Surrogate-model predictions

| Formula | Functional | Remark | Result |
|---|---|---|---|
| P3121 Se(10-10) on Immm CsS(010) | ML-r2SCAN+rVV10 | - | work per unit area to separate the interface into two free surfaces 0.3 J m-2 |
| Ir₂Si(001)/SrMoO₄(001) interface | ML-r2SCAN+rVV10 | this method failed a lab check: work of separation | work per unit area to separate the interface into two free surfaces 0.8 J m-2 |
| Cu₃Au(111) on TiO2-terminated SrTiO₃(001) | ML-r2SCAN+rVV10 | this method failed a lab check: a work of adhesion's change between two substrates | reversible work per unit area to separate the interface into two free surfaces 1.1 J m-2 |
| CrO₂(101)/TiC(100) interface | ML-r2SCAN+rVV10 | - | work per unit area to separate the interface into two free surfaces 2.5 J m-2 |
| Al(100)/Sr₂NBr(101̄4) interface | ML-r2SCAN+rVV10 | this method failed a lab check: work of separation | work per unit area to separate the interface into two free surfaces 1 J m-2 |
| NiB(111)/TaB₂(101̄2) interface | ML-r2SCAN+rVV10 | - | work per unit area to separate the interface into two free surfaces 3.6 J m-2 |
| P63/mmc Mo2GaC(10-10) on Fm-3m ZrB12(110) | ML-r2SCAN+rVV10 | - | work per unit area to separate the interface into two free surfaces 2.5 J m-2 |
| Mo₂B(001)/LaLuO₃(100) interface | ML-r2SCAN+rVV10 | this method failed a lab check: work of separation | work per unit area to separate the interface into two free surfaces 2 J m-2 |
| hexagonal C(0001)/BaSnO₃(100) interface | ML-r2SCAN+rVV10 | this method failed a lab check: work of separation | work per unit area to separate the interface into two free surfaces 0.5 J m-2 |
| Fdd2 PtF4(010) on R-3m NaRhO2(0001) | ML-r2SCAN+rVV10 | - | work per unit area to separate the interface into two free surfaces 2.3 J m-2 |
| CuInSe₂(110)/CdGeAs₂(110) interface | ML-r2SCAN+rVV10 | - | work per unit area to separate the interface into two free surfaces 1.2 J m-2 |
| Nb₂AlC(0001)/TaNi₂(110) interface | ML-r2SCAN+rVV10 | - | work per unit area to separate the interface into two free surfaces 5.2 J m-2 |